Formula & Theory & Minimum distance across the interface d$_{min}$ [Å] \\
\hline
Fm-3m Mg2Ge(111) on C2/m Nb2Se(001) & ML-r2SCAN+rVV10 & 2.66 \\
orthorhombic NiSi (011) covered by monoclinic Ag$_{2}$SiS$_{3}$ (001) & ML-r2SCAN+rVV10 & 2.22 \\
cubic Cu (110) covered by orthorhombic YGe$_{3}$ (010), lattice match 4 & ML-r2SCAN+rVV10 & 2.37 \\
P42/mnm CrO2(101) on R-3m CuAlO2(01-12) & ML-r2SCAN+rVV10 & 1.82 \\
cubic SiGe (110) covered by tetragonal InPS$_{4}$ (100) & ML-r2SCAN+rVV10 & 2.15 \\
P-6m2 MoP(10-10) on Pnma CaEr2O4(001) & ML-r2SCAN+rVV10 & 1.64 \\
orthorhombic Zn$_{2}$SnO$_{4}$ (001) [spinel (100)] covered by cubic CaO (100) & ML-r2SCAN+rVV10 & 2.00 \\
cubic InP (110) covered by cubic TiW (100) [bcc (100)] & ML-r2SCAN+rVV10 & 2.38 \\
tetragonal FePd (101) covered by cubic Sc$_{3}$InN (110), lattice match 2 & ML-r2SCAN+rVV10 & 2.49 \\
cubic ThO$_{2}$ (111) covered by cubic ZnAl$_{2}$S$_{4}$ (111) & ML-r2SCAN+rVV10 & 1.79 \\
tetragonal IrO$_{2}$ (110) covered by hexagonal MnAs (10$\bar{1}$0) & ML-r2SCAN+rVV10 & 1.87 \\
orthorhombic Ru$_{5}$Si$_{3}$ (010) covered by monoclinic Co$_{2}$Al$_{9}$ (001), lattice match 2 & ML-r2SCAN+rVV10 & 2.29 \\